Estimated by a model fitted to DFT

ML-r²SCAN+rVV10 run on I4/mmm Pt2Si (100) with a Pm-3m HoMg (100) overlayer finished: interface separation energy = 3.77 J m-2
ML-r²SCAN+rVV10 run on Fd-3m C (100) with a Fm-3m NiO (100) overlayer finished: interface separation energy = 1.76 J m-2
ML-r²SCAN+rVV10 run on Pm-3m TmMg (110) with a Cmcm HfSi2 (021) overlayer finished: interface separation energy = 2.96 J m-2
ML-r²SCAN+rVV10 run on P-3m1 Nd2O3 (0001) with a P2/c ZnWO4 (110) overlayer finished: interface separation energy = 1.55 J m-2
ML-r²SCAN+rVV10 run on R-3c Ni3C (10-14) with a P6/mmm HfB2 (0001) overlayer finished: interface separation energy = 5.19 J m-2
ML-r²SCAN+rVV10 run on P-43m Cu3TaS4 (110) with a Fd-3m Si (110) overlayer finished: interface separation energy = 1.12 J m-2
ML-r²SCAN+rVV10 run on Pm-3m VIr3(100) on Cmcm ScGe2(010) finished: interface separation energy = 5.28 J m-2
ML-r²SCAN+rVV10 run on P-6m2 InSe (0001) with a P-3m1 MgBe2N2 (10-11) overlayer finished: interface separation energy = 0.33 J m-2
ML-r²SCAN+rVV10 run on Pt3Sn(111) on B-ended MgB2(0001) (aluminium diboride structure) (remark: this method has passed no lab check, and failed one on pairs that react) finished: work of interfacial separation per unit area = 3.42 J m-2
ML-r²SCAN+rVV10 run on P6/mmm ScB2(0001) on P-4m2 AlInAs2(112) [zincblende (110)] (remark: this method failed a lab check: work of separation) finished: interface separation energy = 2.32 J m-2
ML-r²SCAN+rVV10 run on I41/amd Mo2N (001) with an I4/mcm V5Si3 (110) overlayer finished: interface separation energy = 4.23 J m-2
ML-r²SCAN+rVV10 run on R-3c GaF3 (10-14) with a R3m GeTe (11-20) overlayer finished: interface separation energy = 0.54 J m-2
ML-r²SCAN+rVV10 run on P63/mmc Re (10-10) with an I4/mmm In (110) overlayer finished: interface separation energy = 2.83 J m-2
ML-r²SCAN+rVV10 run on Pm-3m CsHgF3 (100) with a Pnnm CuSe2 (101) overlayer (remark: this method failed a lab check: work of separation) finished: interface separation energy = 0.67 J m-2
ML-r²SCAN+rVV10 run on Fd-3m PrMg2 (110) with a P-6m2 NbN (10-10) overlayer finished: interface separation energy = 2.7 J m-2
ML-r²SCAN+rVV10 run on Pm-3m TiRe (100) with a Fm-3m DyH2 (111) overlayer finished: interface separation energy = 2.93 J m-2